ML estimates:

compound	space group	method	result
GeSb2Se5	P2/m	ML-r²SCAN+rVV10	m_h* 0.68 m_e
CH3LaO7S	No. 78	ML-r²SCAN	m_h* 6.6 m_e
F45K6Mg10Rb9Zn5	No. 2	ML-r²SCAN+U	m_h* 12.6 m_e
In2Mo6O24RhTl3	No. 62	ML-r²SCAN	m_h* 13.3 m_e
TmAg9PoTe6Cl4	P21/m	ML-r²SCAN+rVV10	m_h* 0.52 m_e
H4O8STe	No. 19	ML-r²SCAN+rVV10	m_h* 6.2 m_e
As8Ba3F48Sr	No. 55	ML-r²SCAN	m_h* 30.2 m_e
Br2F2RbSc	No. 123	ML-r²SCAN	m_h* 1.39 m_e
Sr2SnSbP	P2	ML-r²SCAN+rVV10	m_h* 0.62 m_e
Br4NaRbZn	No. 11	ML-r²SCAN+rVV10	m_h* 1.41 m_e
As2Be2CuLi	No. 187	ML-r²SCAN	m_h* 0.286 m_e
Sr3Ce2TiN6	C2/m	ML-r²SCAN	m_h* 1.01 m_e
CaNi9O10	No. 123	ML-r²SCAN+U	m_h* 1.64 m_e
Cl2HK3	No. 164	ML-r²SCAN+rVV10	m_h* 9.6 m_e
O12P2STi2	No. 9	ML-r²SCAN	m_h* 4.7 m_e
Cu2Se3Si	No. 9	ML-r²SCAN	m_h* 0.68 m_e
O6TiW2	No. 43	ML-r²SCAN+U	m_h* 1.63 m_e
H7NO3Si8	No. 7	ML-r²SCAN+rVV10	m_h* 1.38 m_e
AuFr3H6Pd	No. 1	ML-r²SCAN	m_h* 2.26 m_e
Au6O4Pt2Se5Tl8	No. 2	ML-r²SCAN	m_h* 0.89 m_e
Li2O6Rb3Tc	No. 157	ML-r²SCAN	m_h* 10.5 m_e
CdO7PdSn2	No. 63	ML-r²SCAN+rVV10	m_h* 2.29 m_e
O7Si3Tl2	No. 122	ML-HSE06 with spin-orbit coupling where it matters, averaged at 300 K, over all directions	average hole effective mass (HSE06) 4.1 m_e
Cl6Fr2Po	No. 225	ML-r²SCAN+rVV10	m_h* 2.97 m_e